| Formula | Functional | Remark | Unrelaxed work of separation [J m⁻²] |
|---|---|---|---|
| a-HfO<sub>2</sub>/HfMn interface | ML-DFT (r2SCAN) | a learned potential made the glass | 3.6 |
| Ir3Ru on amorphous Al2O3 | ML-DFT (r2SCAN) | a learned potential made the glass | 1.5 |
| Sn3Tc on amorphous HfO2 | ML-DFT (r2SCAN) | a learned potential made the glass | 0.4 |
| a-HfSiO<sub>4</sub>/crystalline V<sub>3</sub>Zr interface | ML-DFT (r2SCAN) | a learned potential made the glass | 3.0 |
| a-Al<sub>2</sub>O<sub>3</sub>/SnHf interface | ML-DFT (r2SCAN) | a learned potential made the glass | 1.0 |
| largely disordered La3Ir on amorphous Al2O3 | ML-DFT (r2SCAN) | a learned potential made the glass | 3.5 |
| a-HfSiO<sub>4</sub>/IrNb interface | ML-DFT (r2SCAN) | a learned potential made the glass | 2.0 |
| a-ZrO<sub>2</sub>/crystalline ScZr interface | ML-DFT (r2SCAN) | a learned potential made the glass | 4.8 |
| a-Al<sub>2</sub>O<sub>3</sub>/Al<sub>3</sub>Ir interface, with 2 interfacial O atoms per nm² | ML-DFT (r2SCAN) | a learned potential made the glass | 2.4 |
| a-HfO<sub>2</sub>/MoV interface | ML-DFT (r2SCAN) | a learned potential made the glass | 3.0 |
| a-Al<sub>2</sub>O<sub>3</sub>/LaSi interface | ML-DFT (r2SCAN) | a learned potential made the glass | 2.4 |
| a-HfO<sub>2</sub>/crystalline Ti<sub>3</sub>MoN<sub>4</sub> interface, with 7 interfacial O atoms per nm² | ML-DFT (r2SCAN) | a learned potential made the glass | 4.4 |
| a-ZrO<sub>2</sub>/largely disordered Al<sub>3</sub>Ir interface | ML-DFT (r2SCAN) | a learned potential made the glass | 2.8 |
| a-HfSiO<sub>4</sub>/largely disordered Tl<sub>3</sub>Ni interface, with 7 interfacial O atoms per nm² | ML-DFT (r2SCAN) | a learned potential made the glass | 1.6 |
| a-HfSiO<sub>4</sub>/NiOs interface | ML-DFT (r2SCAN) | a learned potential made the glass | 1.1 |
| a-ZrO<sub>2</sub>/PbPt interface | ML-DFT (r2SCAN) | a learned potential made the glass | 0.3 |
| a-HfO<sub>2</sub>/crystalline MgTaN<sub>2</sub> interface, with 7 interfacial O atoms per nm² | ML-DFT (r2SCAN) | a learned potential made the glass | 4.7 |
| a-SiO<sub>2</sub>/Bi<sub>3</sub>Lu interface | ML-DFT (r2SCAN) | a learned potential made the glass | 0.3 |
| a-HfO<sub>2</sub>/crystalline HfMoC<sub>2</sub> interface | ML-DFT (r2SCAN) | a learned potential made the glass | 2.0 |
| a-ZrO<sub>2</sub>/crystalline MoPtC<sub>2</sub> interface | ML-DFT (r2SCAN) | a learned potential made the glass | 1.7 |
| a-HfO<sub>2</sub>/largely disordered Sc<sub>3</sub>Ru interface | ML-DFT (r2SCAN) | a learned potential made the glass | 4.4 |
| HfY on amorphous ZrO2 | ML-DFT (r2SCAN) | a learned potential made the glass | 4.4 |
| a-SiO<sub>2</sub>/Re<sub>3</sub>Y interface | ML-DFT (r2SCAN) | a learned potential made the glass | 2.3 |
| largely disordered BeIr on amorphous HfO2 | ML-DFT (r2SCAN) | a learned potential made the glass | 3.1 |